Estimated by a model fitted to DFT

Formula & Space group & System & Functional & Result \\
\hline
baddeleyite-type hafnium(IV) oxide & - & pair made of carbon substituting for oxygen and nickel substituting for hafnium & ML-HSE & binding energy (> 0 is attractive) for C$_{O}^{3+}$ + Ni$_{Hf}^{2-}$ ⇌ (C$_{O}$-Ni$_{Hf}$)$^{+}$ 3.47 eV \\
SiC & F-43m & I migration by the interstitial mechanism, 3C, charge +1 & ML-HSE & migration barrier 2.59 eV \\